| formula | theory | valence offset (film less substrate) [eV] |
|---|---|---|
| P4₂/nmc Zn₃P₂(001)/P4₁2₁2 MgAs₄(100) heterojunction | ML-r2SCAN+rVV10 with HSE06 band edges | 0.42 |
| Fm3̄m SrF₂(110)/P2₁/c TaON(111̄) heterojunction | ML-r2SCAN+rVV10 with HSE06 band edges | -3.30 |
| P6₃/mmc K₃Bi(0001)/P2₁/m TiS₃(001) heterojunction | ML-r2SCAN+rVV10 with HSE06 band edges | 0.64 |
| I4/mmm Na₂HgO₂(001)/P6₃/mmc InGaO₃(112̄0) heterojunction | ML-r2SCAN+rVV10 with HSE06 band edges | 0.39 |
| R3̄m SnSb₂Te₄(0001)/P6₃/mmc CaIn₂P₂(0001) heterojunction | ML-r2SCAN+rVV10 with HSE06 band edges | -0.13 |
| Fm-3m YN(100) on P63/mmc MoS2(0001) | ML-r2SCAN+rVV10 with HSE06 band edges | 0.76 |
| Pa3̄ PtP₂(100)/R3̄m TlSbTe₂(101̄4) heterojunction | ML-r2SCAN+rVV10 with HSE06 band edges | -0.68 |
| Pnma LaRhO₃(100)/F4̄3m SiGe(110) heterojunction | ML-r2SCAN+rVV10 with HSE06 band edges | -1.33 |
| Pnma Sb₂Se₃(100)/Pbcn MgNb₂O₆(100) heterojunction | ML-r2SCAN+rVV10 with HSE06 band edges | 1.59 |
| I41/amd SrCu2O2(100) on C2/c Nb2O5(100) | ML-r2SCAN+rVV10 with HSE06 band edges | 2.29 |
| Fm3̄m SrSe(100)/I4̄2d CuInS₂(101) heterojunction | ML-r2SCAN+rVV10 with HSE06 band edges | -0.29 |
| C2/c BiO₂(111)/P4̄m2 InGaSb₂(100) [zincblende (110)] heterojunction | ML-r2SCAN+rVV10 with HSE06 band edges | -2.15 |
| P2₁ HfZrO₄(001) [ferroelectric hafnia (100)]/I4mm BaSrTi₂O₆(110) [perovskite (100)] heterojunction | ML-r2SCAN+rVV10 with HSE06 band edges | -0.73 |
| P4̄3m Cu₃TaSe₄(110)/F4̄3m BeSe(110) heterojunction | ML-r2SCAN+rVV10 with HSE06 band edges | 0.87 |
| I4̄2d AgInSe₂(101)/P4̄m2 AlInP₂(100) [zincblende (110)] heterojunction | ML-r2SCAN+rVV10 with HSE06 band edges | 0.16 |
| R3̄m Ba₃V₂O₈(0001)/R3̄ Y₆WO₁₂(112̄0) heterojunction | ML-r2SCAN+rVV10 with HSE06 band edges | -0.95 |